Rough figures, taken from calculations and perturbed at random

| Formula | Case | Theory | Remark | Transition level ε(3-/2-) measured from the VBM [eV] |
|---|---|---|---|---|
| monoclinic HfO2 | N_O–Va_O | approximate HSE06 | at or just beyond a band edge in HSE06 | 5.96 |